# Values estimated by a neural network for known or invented materials

- monoclinic Mg$_{2}$TiZnPO$_{7}$ [C2/c]: ML-r2SCAN Young's modulus 161 GPa
- monoclinic Cr$_{4}$Si$_{2}$O$_{7}$Cl$_{2}$ [Pc]: ML-r2SCAN+U+rVV10 Young's modulus 84 GPa
- W2MgNiIr2Al2 [P-4m2]: ML-r2SCAN Young's modulus 238 GPa
- orthorhombic Co$_{4}$PPd$_{4}$ [Cmcm]: ML-r2SCAN Young's modulus 154 GPa
- cubic Hf$_{3}$Cr$_{3}$C [Fd-3m]: ML-PBEsol Young's modulus 257 GPa
- orthorhombic ordered AgSn$_{0.5}$Ge$_{1.5}$ [Fdd2]: ML-r2SCAN Young's modulus 57 GPa
- trigonal MgAs$_{2}$O$_{6}$ [P-31m]: ML-r2SCAN Young's modulus 234 GPa
- Pd₄Ir₄BiTa₂ [Fmm2]: ML-r2SCAN Young's modulus 187 GPa
- tetragonal HfReSi [P4$_{1}$22]: ML-r2SCAN Young's modulus 302 GPa
- tetragonal La$_{2}$Hf$_{3}$ScAu$_{6}$ [P4/mmm]: ML-r2SCAN Young's modulus 85 GPa
- rhombohedral Sc$_{3}$Cr$_{8}$Ga [R3m]: ML-r2SCAN Young's modulus 112 GPa
- monoclinic La$_{10}$CuGe$_{3}$S$_{15}$ [Cm]: ML-r2SCAN+rVV10 Young's modulus 77 GPa
- ZnTi2Co2Ni4Sn3 [P-3m1]: ML-r2SCAN Young's modulus 176 GPa
- Ti16Ge31P [P-6]: ML-r2SCAN Young's modulus 215 GPa
- orthorhombic Zn$_{3}$InAl [Cmcm]: ML-r2SCAN Young's modulus 77 GPa
- tetragonal CeZnGeO [P4/nmm]: ML-r2SCAN Young's modulus 115 GPa